- Cu2MgGeTe4 (space group I-42m), Al on Mg's site, in the growth that favours it most: ML-r2SCAN+rVV10 with HSE06 band edges (remark: further charges may be stable) ΔE_f(q = 0) with the Fermi energy at the VBM 0.77 eV
- Na3BiO3 (space group P21/m): ML-r2SCAN+rVV10 bandgap calculated with spin–orbit coupling (SOC) 2.89 eV
- BaEu2Cl (space group P4/m): ML-r2SCAN+rVV10 lowest bulk plasmon energy 7.8 eV
- Al8Si (space group I4/mmm): ML-DFT-r2SCAN C_abs/V of a small sphere in water (700–1350 nm) 0.95 μm²/μm³
- Ba2HfSnO6 (space group Fm-3m): ML-DFT-r2SCAN combined IR intensity of all vibrational modes 9712 km/mol
- Sc2LaRh5B2 (space group P4/mbm): ML-DFT-r2SCAN C_abs/V of a small sphere in water (700–1350 nm) 5.54 μm²/μm³
- I4/mmm NbPd3(001) on P-43m Cu3TaSe4(100): ML-r2SCAN+rVV10 with HSE06 band edges (remark: this method failed a lab check) barrier height Φ_Bp 1.36 eV
- Ra6Eu2Au4I9Br3 (space group P21/m): ML-r2SCAN+rVV10 shifted to the HSE06 gap RI at 589 nm 2.17
- Cd7Si8O22(O2) (space group P3121): ML-DFT-r2SCAN electronic polarizability 45.2 Å³ per formula unit
- La3ZnAs4Ir2Au11 (space group Cmcm): ML-DFT-r2SCAN bandgap calculated with spin–orbit coupling (SOC) 0.00 eV
- LaZn4Ga2Ag (space group C2/m): ML-DFT-r2SCAN ω_p,min 3.67 eV
- Li2YCd2InS6 (space group Cm): ML-DFT-HSE06 electronic polarizability 35.8 Å³ per formula unit